crystal  symmetry  case  method  remark  result
Ca2Ni9Sn12Ge4Rh4  #123  -  ML-r2SCAN meta-GGA  -  minimum unscreened plasma energy over polarizations 2.17 eV
BaGaSi  P63/mmc  -  ML-r2SCAN meta-GGA  -  absorptive part of the interband relative permittivity at 1 eV 9.5
UIr2Ba2N5  #12  -  ML-r2SCAN meta-GGA  -  crystal density 10.0 g/cm^3
SiAs2  #55  substitutional Ge on the As site, at the defect's most favorable μ limit  ML-r²SCAN+rVV10 with HSE06 band edges  further charges may be stable  E_form at the VBM (q = -1) 1.39 eV